Machine-learning estimates for known or invented materials.

ML-r²SCAN run on GdAu8Ga2 in P3m1, No. 156 finished: mean interband ε2 from 800 to 2500 nm = 55.2
ML-r²SCAN run on Sr6MnIr3N6 in P-3m1 finished: volume = 19.0 Å³/atom